ML estimates (not first-principles results).

When the InPtSi<sub>2</sub>(041) surface [Cmce] is calculated with ML-r²SCAN, the workfunction is 4.53 eV.